junction between GaAs and InxGa1−xP (x = 0.9375) on Ge(110) by ML-HSE06+SOC → estimated bandgap of the first layer 1.3 eV
junction between GaAs1−xSbx (x = 0.4375) and In0.4375Ga0.5625As0.9375P0.0625 on GaAs(001) by ML-HSE06+SOC → estimated bandgap of the first layer 0.9 eV
junction between Si0.875Ge0.03125Sn0.09375 and Si1−xGex (x = 0.03125) on Si0.25Ge0.75(001) by ML-HSE06+SOC → estimated bandgap of the first layer 0.8 eV
junction between ZnSe and InxGa1−xP (x = 0.5) on MgS(001) by ML-HSE06+SOC → estimated bandgap of the first layer 2.3 eV
junction between In0.3125Ga0.6875As0.9375P0.0625 and AlAs1−xSbx (x = 0.1875) on AlAs0.8125P0.1875(110) by ML-HSE06+SOC → estimated bandgap of the first layer 1.0 eV
junction between Si1−xGex (x = 0.21875) and Si1−xGex (x = 0.84375) on Ge(001) by ML-HSE06+SOC → estimated bandgap of the first layer 0.53 eV
junction between In0.625Al0.3125Ga0.0625As0.75P0.25 and InxAl1−xP (x = 0.9375) on InP(110) by ML-HSE06+SOC → estimated bandgap of the first layer 1.2 eV
junction between ZnxMg1−xSe (x = 0.1875) and Al0.75Ga0.25As0.1875Sb0.8125 on InP(110) by ML-HSE06+SOC → estimated bandgap of the first layer 3.2 eV
junction between AlAs1−xSbx (x = 0.125) and In0.0625Ga0.9375As0.1875P0.8125 on AlAs0.4375P0.5625(001) by ML-HSE06+SOC → estimated bandgap of the first layer 1.4 eV
junction between InxGa1−xAs (x = 0.8125) and AlAs1−xSbx (x = 0.3125) on InAs(001) by ML-HSE06+SOC → estimated bandgap of the first layer 0.28 eV
junction between AlxGa1−xSb (x = 0.6875) and In0.0625Al0.3125Ga0.625Sb on InAs(001) by ML-HSE06+SOC → estimated bandgap of the first layer 1.3 eV
In0.1875Al0.625Ga0.1875N/Al0.375Ga0.625N on Al0.1875Ga0.8125N(0001) by ML-HSE06+SOC → estimated bandgap of the first layer 3.6 eV
junction between InAs1−xPx (x = 0.3125) and In0.6875Al0.125Ga0.1875P on InP(001) by ML-HSE06+SOC → estimated bandgap of the first layer 0.6 eV
junction between InxAl1−xAs (x = 0.25) and InxGa1−xP (x = 0.3125) on GaAs(001) by ML-HSE06+SOC → estimated bandgap of the first layer 1.8 eV
junction between Si0.375Ge0.5Sn0.125 and Si1−xGex (x = 0.375) on Si0.25Ge0.75(001) by ML-HSE06+SOC → estimated bandgap of the first layer 0.7 eV
Al0.875Ga0.125N/Mg0.0625Zn0.9375O on GaN(0001) by ML-HSE06+SOC → estimated bandgap of the first layer 4.6 eV
In0.6875Al0.3125As/Al0.75Ga0.25As0.6875Sb0.3125 on Al0.5Ga0.5Sb(001) by ML-HSE06+SOC → estimated bandgap of the first layer 0.6 eV
junction between In0.625Ga0.375As0.875P0.125 and GaAs0.625P0.3125Sb0.0625 on AlP(001) by ML-HSE06+SOC → estimated bandgap of the first layer 0.7 eV
junction between InxGa1−xAs (x = 0.3125) and GaAs on InP(001) by ML-HSE06+SOC → estimated bandgap of the first layer 0.6 eV
junction between HgxCd1−xS (x = 0.4375) and Al0.375Ga0.625As0.5Sb0.5 on In0.375Ga0.625As(001) by ML-HSE06+SOC → estimated bandgap of the first layer 1.2 eV
In0.3125Al0.375Ga0.3125As/CdS0.625Te0.375 on GaSb(001) by ML-HSE06+SOC → estimated bandgap of the first layer 0.7 eV
junction between GaAs1−xSbx (x = 0.3125) and Ge on Si0.5Ge0.5(110) by ML-HSE06+SOC → estimated bandgap of the first layer 0.7 eV
MgSe/MgS0.125Se0.875 on In0.875Al0.125As(001) by ML-HSE06+SOC → estimated bandgap of the first layer 3.4 eV
junction between InxAl1−xP (x = 0.625) and In0.125Al0.875As0.6875Sb0.3125 on InP(001) by ML-HSE06+SOC → estimated bandgap of the first layer 1.9 eV
Al0.625Ga0.375As/Al0.9375Ga0.0625As0.8125P0.1875 on GaAs(110) by ML-HSE06+SOC → estimated bandgap of the first layer 2.0 eV
junction between InxGa1−xAs (x = 0.375) and Ge on GaSb(110) by ML-HSE06+SOC → estimated bandgap of the first layer 0.20 eV
junction between GaP1−xSbx (x = 0.625) and AlAs1−xSbx (x = 0.6875) on In0.75Al0.25As(001) by ML-HSE06+SOC → estimated bandgap of the first layer 0.7 eV
junction between AlxGa1−xAs (x = 0.1875) and AlAs1−xPx (x = 0.1875) on GaAs(001) by ML-HSE06+SOC → estimated bandgap of the first layer 1.5 eV
junction between In0.625Ga0.375As0.875P0.125 and Al0.8125Ga0.1875As0.125P0.875 on GaP(001) by ML-HSE06+SOC → estimated bandgap of the first layer 0.7 eV
junction between In0.125Ga0.875As0.125Sb0.875 and AlxGa1−xSb (x = 0.5) on AlAs0.875P0.125(001) by ML-HSE06+SOC → estimated bandgap of the first layer 0.41 eV
junction between GaAs1−xPx (x = 0.8125) and Ge on GaAs(001) by ML-HSE06+SOC → estimated bandgap of the first layer 1.6 eV
junction between InxAl1−xN (x = 0.0625) and GaN on Al0.5625Ga0.4375N(0001) by ML-HSE06+SOC → estimated bandgap of the first layer 4.9 eV